# Neural-network predictions for known or invented materials (not simulated directly)

According to ML-r2SCAN meta-GGA, the (001) surface plane of Al₃ZnZr₃ [#12] has a work function of 4.2 eV. At the ML-r2SCAN+rVV10 with HSE06 band edges level, Ga_Li in lithium gallium diselenide [#122] (remark: further charges may be stable) shows a transition level above valence band (+1/0) of 2.0 eV. According to ML-RPBE, the (112) surface plane of Al₅CuMn₂ [#123] has an adsorption energy of H by RPBE of -0.2 eV. At the ML-HSE06 hybrid DFT level, V_O in CuCsO [#63] (remark: further charges may be stable) shows a transition level above valence band (0/-1) of 2.2 eV.